Calculated results with some random noise added

Task: estimate the approximate HSE06 result for interstitial H in C (Fd-3m).
Answer: transition level above valence band (+1/0) 2.14 eV

Q: What does approximate HSE06 give for Sc migration by the vacancy mechanism in TiO2 (I41/amd) (anatase, on Ti's site, paired with a vacancy of Ti, charge -5) (remark: The guest and the vacancy have formal charges of one sign, so they may repel, and be kept together only by the definition)?
A: The kinetic barrier to long-range diffusion (within the (1 0 -1) plane) is 2.85 eV.

Q: What does approximate HSE06 give for In on Zn's site next to interstitial H in wurtzite ZnO?
A: The (+2/0) level measured from the valence band maximum is 2.94 eV.

Q: What does approximate HSE06 give for a complex of F in place of one N atom and a Si atom occupying a Ga site in alpha-GaN?
A: The energy released by the reaction F_N(+2) + Si_Ga(+1) → F_N–Si_Ga(+3) is -1.73 eV.

Q: What does approximate HSE06 give for a P atom occupying a Te site beside As on the Te site in zinc-blende CdTe (F-43m) (remark: a lower state of As_Te–P_Te(+1) may be missing)?
A: The ε(+1/-2) − E_V is 0.75 eV.

Q: What does approximate HSE06 give for a complex of C in place of one As atom and substitutional Se on the As sublattice in zinc-blende GaAs?
A: The binding energy evaluated at the valence band's top is 0.15 eV.

Q: What does approximate HSE06 give for the nearest-neighbour configuration of substitutional Si on the C site and the Mg_Si substitutional defect in 4H-SiC (P63mc)?
A: The thermodynamic 0/-1 level above the valence band is 1.29 eV.

Task: estimate the approximate HSE06 result for the interstitial K atom in the +1 charge state in HfZrO4 (Pc) (ordered ferroelectric).
Answer: long-range migration barrier (along [0 0 1]) 1.87 eV

Q: What does approximate HSE06 give for a nearest-neighbor pair of a vacancy on the indium site and gallium replacing a zinc atom in InGaZnO4 (P2/m) (an ordered alloy) (remark: Ga_Zn–v_In can rearrange into a lower defect)?
A: The binding energy (positive if they attract) (Fermi level at the conduction band's bottom) is 0.76 eV.

Q: What does approximate HSE06 give for Zr occupying one Si site and one Hf atom in place of a host Si atom side by side in α-quartz SiO2?
A: The binding energy (positive if they attract) (between neutral defects) is -0.55 eV.

Task: estimate the approximate r2SCAN result for migration of interstitial Pt in YOF (R-3m) (rhombohedral, charge 0).
Answer: migration barrier (within the (0 0 1) plane) 1.52 eV

Q: What does approximate HSE06 give for the 1NN complex of the V_O defect with a vacant O site in zircon-type ZrSiO4?
A: The energy of the +4/+1 transition above the valence band top is 3.06 eV.

Task: estimate the approximate HSE06 result for a complex of Cl in place of one O atom and a missing Al atom in corundum (Al2O3) (remark: Cl_O–v_Al can rearrange into a lower defect; v_Al can rearrange into a lower defect).
Answer: binding energy (positive if they attract) (Cl_O(+1) + v_Al(0) → Cl_O–v_Al(+1)) 3.2 eV

Q: What does approximate HSE06 give for the interstitial Ni atom [+2] in MgO (Fm-3m) (rock-salt, unpaired electrons: 2)?
A: The hopping barrier for long-range diffusion (in all three dimensions) is 0.27 eV.

Q: What does approximate HSE06 give for a single Ca atom replacing Zr next to a single N atom replacing O in monoclinic ZrO2 (remark: Ca_Zr–N_O(+5) may not be converged; the host may rearrange around Ca_Zr(0))?
A: The fixed-charge binding energy (q = +5) is 1.35 eV.

Q: What does approximate HSE06 give for the Zr_Sc-H_i pair in cubic Sc2O3 (Ia-3)?
A: The binding energy in the neutral charge state is 3.31 eV.